Surrogate-model predictions

Within ML-estimated r2SCAN+rVV10, I4/mcm CuAl2(101) on Pnma TiB(001) is found to have a W_sep of 3.67 J m-2.
Within ML-estimated r2SCAN+rVV10, Pm-3n Mo3Ga(100) on Pbcn W2C(111) is found to have a W_sep of 5.14 J m-2.